ML-HSE predicts that rhombohedral potassium cobalt tantalum oxide (K₃Co₃TaO₇) in R3, #146 has an estimated band gap of 3.41 eV. ML-r²SCAN gives a-SiO₂-Sc₂O₃-TiO₂ (molar ratio 92.7:4.2:3.1) (remark: a learned potential made the glass) an estimated gap with tail states of 4.18 eV. an ML model of an optimally tuned hybrid predicts that Na4Mg3O5 in C2/c has an estimated band gap of 5.72 eV. ML-G0W0 with spin-orbit coupling gives orthorhombic Rb₃POSe₃ in Pnma, #62 an estimated band gap of 4.33 eV. ML-r2SCAN+rVV10 predicts that a-SiO₂-Ta₂O₅ (molar ratio 83:17) (remark: a learned potential made the glass) has a Young's modulus of 68 GPa. ML-r²SCAN gives the (110) facet of orthorhombic barium hafnium tungsten oxide (BaHfWO₆) in P2₁2₁2₁, #19 a surface energy of 0.89 J/m2. ML-r2SCAN+rVV10 predicts that cubic ordered In₀.₇₅Al₀.₂₅Sb in P4̄3m, #215 has an energy of formation of -0.19 eV/atom. ML-r²SCAN predicts that Ti4Co3Rh9 in P-6m2 has an estimated band gap of 0.00 eV. ML-r2SCAN with HSE06's shift gives a-Si₀.₇₄Al₀.₂₆O₀.₇₅N₀.₇₅ (remark: a learned potential made the glass; this method failed a lab check) an estimated Tauc gap of 5.19 eV. ML-r²SCAN gives Sc3AsP2O12 in P-1 a shear modulus of 65 GPa. ML-HSE06 on a learned potential's paths predicts that Se migration by the interstitial mechanism in InGaSe3 in P-1 (path: the easiest) has a migration barrier of 0.51 eV. ML-r²SCAN gives hexagonal SrLaMg₆InSb₂ (112̄0) in P6/mmm, #191 a surface energy of 0.65 J/m2. ML-r2SCAN+U predicts that the (201̄) facet of monoclinic thulium chromium oxide (Tm₂CrO₅) in C2/c, #15 (from the bulk band edges) (remark: 4f levels left out) has an ionization energy of 5.65 eV. ML-r2SCAN+rVV10 gives the Al(100)–ML GaS interface a unrelaxed work of separation of 0.27 J/m². ML-r2SCAN+rVV10 gives P-6m2 WN(0001) on P21/c La2SiO5(010) (remark: this method failed a lab check) a work of separation of 1.57 J/m². ML-r2SCAN+rVV10 gives K2Sc2ZrS6 in C2/m a hole mass of 0.70 m_e. ML-HSE06 with spin-orbit coupling where it matters, averaged at 300 K, over all directions gives tetragonal AgLu₂AsTe₂ in I4̄m2, #119 a mean hole mass in HSE06 of 0.304 mₑ. ML-r²SCAN gives orthorhombic Sc-Ru-Ag compound Sc₈Ru₂Ag (010) in Pmm2, #25 a work function of 3.17 eV. ML-r²SCAN gives a dilute Sn dopant in cubic Pd (palladium) in I4̄3m, #217 a heat of solution from its element of -2.01 eV. ML-r²SCAN predicts that Y4PtGe8 in Pmm2 has a plasma frequency of 4.05 eV. ML-r2SCAN+rVV10 gives a Ni(111)/Ti₂O₃(0001) junction (remark: this method failed a lab check) a work of separation of 2.71 J/m². ML-r²SCAN gives hexagonal Hf-Nb-Al-Cu compound Hf₉Nb₈Al₃Cu₁₂ in P6₃/mcm, #193 (remark: without LO-TO splitting) a top optical phonon of 337 cm-1. ML-r2SCAN+rVV10 predicts that triclinic C₄H₁₀TeS₂Br₄ in P1, #1 has a mean electron mass of 1.98 m_e. ML-r²SCAN predicts that trigonal Sc₂AlTi₄Sn₂N₁₀ in P3̄m1, #164 has an estimated band gap of 0.00 eV. ML-r2SCAN+rVV10 with HSE06 band edges predicts that the CsF(110)/Ag₂ZnSnS₄(001) interface has a valence offset (film less substrate) of -2.74 eV. ML-r²SCAN predicts that Cr24Ni7RuCN7 in P31m has a bulk modulus of 168 GPa. an ML model of a dielectric-dependent hybrid + spin-orbit coupling gives the interface of β-Ga₁.₇₅Al₀.₂₅O₃ with β-Ga₂O₃, coherently strained to (001)-oriented β-Al₁.₂₅In₀.₅Ga₀.₂₅O₃ (remark: this method failed a lab check) an electron barrier from the first layer into the second of -0.18 eV. ML-r²SCAN predicts that rhombohedral cobalt titanium sulfide (CoTiS₂) in R3̄m, #166 has a shear modulus of 57 GPa. ML-r²SCAN predicts that cubic Y-Zn-In compound Y₄Zn₃In in Im3̄m, #229 has an energy of formation of -0.45 eV/atom. ML-r²SCAN gives the (021) facet of orthorhombic lanthanum lead sulfide (La₄PbS₂) in Cmcm, #63 a work function of 2.67 eV. ML-r²SCAN predicts that NiCu5Fe2 in Pbam has a plasma frequency of 5.41 eV. ML-HSE gives tetragonal Sr₂ScSbO₆ in I4/m, #87 an estimated band gap of 5.67 eV.